CaSb2Al9 (P6/mmm, #191) by ML-r²SCAN => E_f -0.01 eV per atom
amorphous HfO2 covered by largely disordered CuSr, with 2 interfacial O atoms per nm² by ML-r²SCAN (remark: a learned potential made the glass) => unrelaxed work of separation 2.84 J/m^2
β-Al0.5In0.25Ga1.25O3/β-Al1.5Ga0.5O3 heterojunction on β-Ga2O3(−201) by an ML model of a dielectric-dependent hybrid + spin-orbit coupling (remark: this method failed a lab check) => barrier height for holes going from β-Al0.5In0.25Ga1.25O3 to β-Al1.5Ga0.5O3 0.52 eV
Co2AlGe (Pmma, #51), (010) slab by ML-RPBE => O adsorption energy (RPBE) -0.10 eV
ZnTe(110)/CaS(100) junction by ML-r2SCAN+rVV10 (remark: this method failed a lab check) => ideal work of separation 0.27 J/m^2
In0.5Al0.5P/In0.25Ga0.75As0.5P0.5 on GaAs(001) by ML-HSE06 + spin-orbit coupling (remark: this method failed a lab check) => barrier height for electrons going from In0.5Al0.5P to In0.25Ga0.75As0.5P0.5 -0.10 eV
K solute in Rh at 600 K by ML-r²SCAN => free energy of solute segregation to grain boundaries -1.73 eV
CdCN2(01-12) covered by PtGe(001) by ML-r2SCAN+rVV10 with HSE06 band edges (remark: this method failed a lab check) => Schottky barrier to the conduction band 1.97 eV
HfTiVO6 (Pnc2, #30) by ML-r²SCAN => E_f -3.23 eV per atom
AuGa2 on a GaAs(110) substrate by ML-r²SCAN => interface energy per unit area 0.79 J/m^2
La12Co5Ni12Sb5 (P-6m2, #187) by ML-r²SCAN => estimated bandgap 0.00 eV
Cu3ZrO4 (P-1, #2) by an ML model of an optimally tuned hybrid with spin-orbit coupling => estimated bandgap 2.18 eV
CsB3Se5 (P21/c, #14) by ML-r2SCAN and r2SCAN+rVV10 => static dielectric constant 6.7
SrPdPb3 (Pmn21, #31) by ML-r2SCAN+rVV10 => plasma frequency 3.56 eV
RbNaBa4O5 (P2/m) by ML-r2SCAN+rVV10 => E_f -2.39 eV per atom
KTbTe4 (P4/nbm, #125), (110) slab by ML-RPBE => OH adsorption energy (RPBE) -0.19 eV
glassy Si–La–O–N (32.2 at.% Si, 4 at.% La, 51.1 at.% O and 12.8 at.% N) by ML-HSE (remark: a learned potential made the glass) => estimated electronic band gap taking tail states into account 4.69 eV
Nb3FeN (Pm-3m, #221) by ML-r²SCAN => electrical resistivity at 300 K 52 micro-ohm cm
Ba2LaInTe5 (P3m1, #156), (01-12) slab by ML-r²SCAN => ionization potential (IP) 4.84 eV
Sr2Mn7InO20 (Cm, #8) by ML-r2SCAN+U => bulk elastic modulus 92 GPa
MgSe (Pm), (115) surface by ML-r²SCAN => ionization potential (IP) 6.40 eV
SrCa4Te5 (I4/mmm) by ML-r2SCAN+rVV10 (remark: without LO-TO splitting) => top zone-centre optical mode 206 cm^-1
glassy Hf22.1Y10Ba1.8Zr1.8O64.4 by ML-r2SCAN with HSE06's shift (remark: a learned potential made the glass; this method failed a lab check) => estimated Tauc optical gap 5.46 eV
Li10LuScO8 (Cccm, #66), N atom occupying an O lattice site (NO), defect formation energy minimized over growth conditions by ML-r2SCAN with HSE06 band edges (remark: further charges may be stable) => formation energy for E_F in the middle of the band gap 1.32 eV
BaCu3SbO5 (Pmma, #51), (221) slab by ML-r²SCAN => surface energy 0.59 J/m^2
Al0.0625Ga0.9375As0.5625Sb0.4375/In0.6875Al0.3125As0.5P0.5 on GaSb(001) by ML-HSE06 + spin-orbit coupling (remark: this method failed a lab check) => barrier height for holes going from Al0.0625Ga0.9375As0.5625Sb0.4375 to In0.6875Al0.3125As0.5P0.5 0.58 eV
Cd2SnSiP4 (I-4, #82), Zr atom occupying a Cd lattice site (ZrCd) by ML-r2SCAN with HSE06 band edges (remark: further charges may be stable) => (+/0) donor level above the valence band 1.44 eV
Sb4SnTe7 (P-3m1, #164) by ML-r2SCAN+rVV10 => bulk elastic modulus 33.1 GPa
CaHf3Ta2Fe6Si3 (Pm, #6) by ML-r²SCAN => E_f -0.34 eV per atom
InAs/In0.125Al0.1875Ga0.6875Sb heterojunction on In0.375Al0.625As(001) by ML-HSE06 + spin-orbit coupling (remark: this method failed a lab check) => barrier height for holes going from InAs to In0.125Al0.1875Ga0.6875Sb -0.71 eV
V8CrNiIr6 (C2/m, #12), (100) slab by ML-r²SCAN => vacuum work function 4.44 eV
K2Pb2Se3 (C2/m) by ML-r2SCAN+rVV10 => electron band mass 0.37 m_0